{"compound": "EuHg3", "space_group": "P63/mmc", "method": "ML-r²SCAN", "maximum plasma energy ħω_p [eV]": 4.6}
{"compound": "In3Co2Si2Pt2Rh2", "space_group": "Immm", "method": "ML-r²SCAN", "maximum plasma energy ħω_p [eV]": 3.9}
{"compound": "Ti2NiP", "space_group": "Pnma", "method": "ML-r²SCAN", "maximum plasma energy ħω_p [eV]": 2.9}
{"compound": "Ta3Tc5", "space_group": "Cmmm", "method": "ML-r²SCAN", "maximum plasma energy ħω_p [eV]": 5.9}
{"compound": "Cu3MoO3", "space_group": "Pmma", "method": "ML-r²SCAN", "maximum plasma energy ħω_p [eV]": 4.3}
{"compound": "La6Ni2Y", "space_group": "Immm", "method": "ML-r²SCAN", "maximum plasma energy ħω_p [eV]": 2.1}
{"compound": "Ti8Ni7W4C6S22", "space_group": "C2/c", "method": "ML-r²SCAN", "maximum plasma energy ħω_p [eV]": 1.4}
{"compound": "TiIrAuAl", "space_group": "P4mm", "method": "ML-r²SCAN", "maximum plasma energy ħω_p [eV]": 5.0}
{"compound": "La2Ti3Al2Fe", "space_group": "Immm", "method": "ML-r²SCAN", "maximum plasma energy ħω_p [eV]": 2.7}
{"compound": "V2CrTi9", "space_group": "P4/mmm", "method": "ML-r²SCAN", "maximum plasma energy ħω_p [eV]": 3.3}
{"compound": "Sr12Co2Cu6SbPt2", "space_group": "Pm", "method": "ML-r²SCAN", "maximum plasma energy ħω_p [eV]": 2.0}
{"compound": "ZrSc5As5", "space_group": "P21", "method": "ML-r²SCAN", "maximum plasma energy ħω_p [eV]": 2.4}
{"compound": "Y4SnPS2", "space_group": "P2/m", "method": "ML-r²SCAN", "maximum plasma energy ħω_p [eV]": 3.8}
{"compound": "SrSc12Al3", "space_group": "P4/mmm", "method": "ML-r²SCAN", "maximum plasma energy ħω_p [eV]": 2.1}
{"compound": "Li2AuSe3", "space_group": "Imm2", "method": "ML-r²SCAN", "maximum plasma energy ħω_p [eV]": 4.7}
{"compound": "ZrNb6Ge6", "space_group": "P6/mmm", "method": "ML-r²SCAN", "maximum plasma energy ħω_p [eV]": 3.2}
{"compound": "PdCu", "space_group": "P63/mmc", "method": "ML-r²SCAN", "maximum plasma energy ħω_p [eV]": 6.4}
{"compound": "Al2PtAu", "space_group": "R-3m", "method": "ML-r²SCAN", "maximum plasma energy ħω_p [eV]": 7.7}
{"compound": "CaPdIrSi2", "space_group": "I-4m2", "method": "ML-r²SCAN", "maximum plasma energy ħω_p [eV]": 4.5}
{"compound": "Pd2OF3", "space_group": "Pm", "method": "ML-r²SCAN", "maximum plasma energy ħω_p [eV]": 1.3}
{"compound": "Ti5ZrC5", "space_group": "C2/m", "method": "ML-r²SCAN", "maximum plasma energy ħω_p [eV]": 3.5}
{"compound": "ScTe2S", "space_group": "Cmcm", "method": "ML-r2SCAN+rVV10", "maximum plasma energy ħω_p [eV]": 7.8}
{"compound": "Ca6GeSi2", "space_group": "Immm", "method": "ML-r²SCAN", "maximum plasma energy ħω_p [eV]": 1.9}
{"compound": "ScFeCo5", "space_group": "P4/mmm", "method": "ML-r²SCAN", "maximum plasma energy ħω_p [eV]": 4.3}